LiSrNpO5 (space group C2/c) was studied in ML-r²SCAN, where its F_vib(600 K) equals -70 meV per atom. Al6Co5Ni2Ir (space group Pm-3m) was studied in ML-r²SCAN, where its F_vib(600 K) equals -85 meV per atom. Within ML-r2SCAN+rVV10, Na5H29I2O24 (space group P-1) is found to have a F_vib(600 K) of 95 meV per atom. BeSrZn2F8 (space group I-4) was studied in ML-r²SCAN, where its F_vib(600 K) equals -91 meV per atom.